{"compound": "Sb(0001) on WO3(001) (monoclinic tungsten trioxide structure)", "method": "ML-r²SCAN+rVV10 with HSE06 band edges", "electron barrier [eV]": 0.4}
{"compound": "Y₄N₂S₂Se", "space_group": "C2/m", "system": "(100) facet, from the bulk band edges", "method": "ML-HSE", "ionization potential [eV]": 5.2}
{"compound": "MgEr₂Se₄", "space_group": "Fd-3m", "system": "Fe-on-Er substitution", "method": "ML-r²SCAN+rVV10 with HSE06 band edges", "remark": "further charges may be stable; 4f levels left out", "transition level above valence band (0/-1) [eV]": 1.3}
{"compound": "Cs5RbI2ClF3", "space_group": "I-42m", "method": "ML-r²SCAN+rVV10", "hole mass [m_e]": 4}
{"compound": "LiPSeS2", "space_group": "P21/m", "method": "ML-r²SCAN+rVV10", "mean lattice thermal conductivity with one isotope of each element at 300 K by the Boltzmann equation in r2SCAN [W/(m K)]": 1.7}
{"compound": "MoO₅Se", "space_group": "R-3", "method": "ML-r²SCAN", "electronic permittivity": 4.9}
{"compound": "Ti2HfGe3N6", "space_group": "C2/m", "method": "ML-r²SCAN", "energy of formation [eV per atom]": -0.9}
{"compound": "SnMgK₂Te₃Se", "space_group": "Cm", "method": "ML-r²SCAN+rVV10", "energy of formation [eV per atom]": -0.9}
{"compound": "Zn₂AuCu₃", "space_group": "C2/c", "system": "(101) facet", "method": "ML-r²SCAN", "surface energy [J/m²]": 1.3}
{"compound": "Ga₅Sn₂Ca", "space_group": "Immm", "system": "(010) facet", "method": "ML-RPBE", "adsorption energy of H by RPBE [eV]": 0.2}
{"compound": "glassy gallium-germanium-arsenic-tellurium-selenium (20 at.% Ga, 8 at.% Ge, 32 at.% As, 24 at.% Te and 16 at.% Se)", "method": "ML-r²SCAN+D3", "remark": "a learned potential made the glass", "formation energy [eV/atom]": -0.1}
{"compound": "ordered GaSb₀.₅P₁.₅", "space_group": "Immm", "method": "ML-DFT-LDA", "predicted band gap [eV]": 0.0}
{"compound": "MoS₂ monolayer/RuO₂(110) interface", "method": "ML-r²SCAN+rVV10 with HSE06 band edges", "remark": "this method failed a lab check", "electron barrier [eV]": 1.2}
{"compound": "Bi₂Pb₃Te₆", "space_group": "P3₁12", "method": "ML-r²SCAN+rVV10", "remark": "without LO-TO splitting", "top optical phonon [cm⁻¹]": 130}
{"compound": "Bi₂Ba₃As₃H₃", "space_group": "P6₃/mmc", "system": "(10-12) facet", "method": "ML-RPBE", "adsorption energy of Cl by RPBE [eV]": -1.4}
{"compound": "CaNiRuB2", "space_group": "Fdd2", "method": "ML-r²SCAN", "energy of formation [eV per atom]": -0.4}
{"compound": "KNb3O8", "space_group": "P21/c", "system": "(100) surface", "method": "ML-r²SCAN", "surface energy [J/m²]": 0.4}
{"compound": "rhenium (Re)", "space_group": "P6₃/mmc", "system": "dilute Si impurity", "method": "ML-r²SCAN", "heat of solution from its element [eV]": 0.0}
{"compound": "SrSnS2", "space_group": "P21/c", "system": "Sr and Sn on each other's sites, charge: 0", "method": "ML-r²SCAN+rVV10", "energy to exchange two nearby atoms [eV]": 0.8}
{"compound": "Ir₅Ti₉Ta₆", "space_group": "P4/mmm", "method": "ML-r²SCAN+rVV10", "predicted band gap [eV]": 0.0}
{"compound": "La(001) in contact with BaSO₄(100) (baryte structure)", "method": "ML-r²SCAN+rVV10 with HSE06 band edges", "electron barrier [eV]": 1.9}
{"compound": "WS₂ monolayer/Sc(10-10) interface", "method": "ML-r²SCAN+rVV10 with HSE06 band edges", "remark": "this method failed a lab check", "electron barrier [eV]": 0.7}
{"compound": "caesium metaborate (CsBO₂)", "space_group": "R-3c", "method": "ML-r²SCAN", "predicted band gap [eV]": 4.5}
{"compound": "HgNi₂La₆", "space_group": "Immm", "method": "ML-r²SCAN", "shear modulus [GPa]": 13}
{"compound": "W₂ScAgO₈", "space_group": "P1", "method": "ML-r²SCAN", "mean electron mass [electron masses]": 2.7}
{"compound": "Hg₃Mg₃Te₈O₆", "space_group": "C2", "system": "Na-on-Hg substitution, in the growth that favours it most", "method": "ML-r²SCAN with HSE06 band edges", "remark": "further charges may be stable", "formation energy with Fermi level in mid gap [eV]": 0.9}
{"compound": "Bi₂Se₃ monolayer/ZrTe₂ interface", "method": "ML-r²SCAN+rVV10 with HSE06 band edges", "remark": "this method failed a lab check", "electron barrier [eV]": -0.4}
{"compound": "Au₂MgGe", "space_group": "Fm-3m", "system": "(210) facet", "method": "ML-r²SCAN", "surface energy [J/m²]": 0.6}
{"compound": "Sn₂Cu₂Th", "space_group": "P4/nmm", "method": "ML-r²SCAN", "plasma frequency [eV]": 3.2}
{"compound": "Rb3AlS3", "space_group": "Pnma", "system": "Fe on Al's site, in the growth that favours it most", "method": "ML-r²SCAN with HSE06 band edges", "remark": "further charges may be stable", "formation energy with Fermi level in mid gap [eV]": 0.0}
{"compound": "FeNi₂S₃", "space_group": "Pnma", "method": "ML-r²SCAN", "bulk modulus [GPa]": 74}
{"compound": "ScHgCsF₆", "space_group": "P312", "method": "ML-r²SCAN", "static permittivity": 7}